{"formula": "intermetallic ZrPd3Au4", "sg": "#71", "xc": "ML-DFT (r2SCAN)", "shear modulus [GPa]": 50}
{"formula": "cesium magnesium copper sulfide (CsMg2CuS4)", "sg": "#36", "xc": "ML-r2SCAN+rVV10", "shear modulus [GPa]": 13.4}
{"formula": "CoSi2(110)/As2Te3(001) Schottky contact", "xc": "ML-r2SCAN+rVV10 with HSE06 band edges", "remark": "this method failed a lab check", "n-type SBH [eV]": 0.29}
{"formula": "AlF3(10−10) (rhombohedral trifluoride type) covered by Au(001)", "xc": "ML-r2SCAN+rVV10 with HSE06 band edges", "n-type SBH [eV]": 2.76}
{"formula": "La6Sc5SiSb7Se2", "sg": "#10", "xc": "ML-DFT (r2SCAN)", "shear modulus [GPa]": 38.7}
{"formula": "Ge5Si11", "sg": "#8", "xc": "ML-DFT (r2SCAN)", "incompressibility [GPa]": 89}
{"formula": "AlP/AlAs0.5625P0.4375 on GaAs(001)", "xc": "ML-HSE06 + SOC", "remark": "this method failed a lab check", "CBM of AlAs0.5625P0.4375 relative to AlP [eV]": 0.23}
{"formula": "copper tungsten molybdenum oxide (Cu2WMoO8)", "sg": "#1", "case": "(1-10) surface", "xc": "ML-DFT (r2SCAN)", "surface energy [J/m2]": 0.54}
{"formula": "β-In0.25Ga1.75O3/β-Al1.25In0.25Ga0.5O3 on β-Ga2O3(010)", "xc": "an ML model of a dielectric-dependent hybrid + SOC", "remark": "this method failed a lab check", "CBM of β-Al1.25In0.25Ga0.5O3 relative to β-In0.25Ga1.75O3 [eV]": 0.98}
{"formula": "KTlGeSe3", "sg": "#12", "case": "(20-1) surface", "xc": "an ML model of the study of adsorption in HSE06+D4 (starting from r2SCAN's structures)", "HSE06-D4 adsorption energy of H2O [eV]": -0.49}
{"formula": "Ba0.5Sr0.5ZrO3/BaZr0.25Sn0.75O3 heterostructure on YLuO3(001)", "xc": "an ML model of a dielectric-dependent hybrid + SOC", "remark": "this method failed a lab check", "VBM of Ba0.5Sr0.5ZrO3 relative to BaZr0.25Sn0.75O3 [eV]": 0.11}
{"formula": "Na2Li2ZrO4", "sg": "C2/m", "xc": "ML-hybrid DFT (HSE06)", "estimated E_gap [eV]": 5.13}